Surrogate-model predictions

Compound  Functional  Remark  Result
Tl(0001) on a fluorite-structured ThO2(111) substrate  surrogate r2SCAN+rVV10  this method failed a lab check: a work of adhesion's change between two substrates  ideal work of separation (W_sep) 0.44 J m⁻²
TaGe2(0001)/ZnGeO3(0001) interface  surrogate r2SCAN+rVV10  this method failed a lab check: work of separation  separation work 1.38 J m⁻²
CuPd(110) on a molybdite-structured MoO3(100) substrate  surrogate r2SCAN+rVV10  this method failed a lab check: a work of adhesion's change between two substrates  ideal work of separation (W_sep) 0.9 J m⁻²
Ti2GaC(0001)/SiC(111)B (F-43m) interface  surrogate r2SCAN+rVV10  this method failed a lab check: work of separation  separation work 6.45 J m⁻²
Cmcm Zr3AlN(021) on P6/mmm MgB2(10-10)  surrogate r2SCAN+rVV10  -  separation work 4.86 J m⁻²
WSi2(110)/Sr3As4(010) interface  surrogate r2SCAN+rVV10  this method failed a lab check: work of separation  separation work 1.5 J m⁻²
cubic La(111)/MgPd(100) interface  surrogate r2SCAN+rVV10  -  separation work 3.2 J m⁻²
Na(111)/BaZnO2(10-10) interface  surrogate r2SCAN+rVV10  this method failed a lab check: work of separation  separation work 1.17 J m⁻²
Ru(0001) on a Mo-terminated CuAl2-structured Mo2B(001) substrate  surrogate r2SCAN+rVV10  this method has passed no lab check, and failed one on pairs that react  ideal work of separation (W_sep) 5.69 J m⁻²
CaAg(111)/bcc W(110) interface  surrogate r2SCAN+rVV10  -  separation work 2.48 J m⁻²
Nb5Ge3(101)/PdCoO2(0001) interface  surrogate r2SCAN+rVV10  -  separation work 4.98 J m⁻²
Hf(0001)/InSe(0001) (P6_3/mmc) interface  surrogate r2SCAN+rVV10  this method failed a lab check: work of separation  separation work 1.84 J m⁻²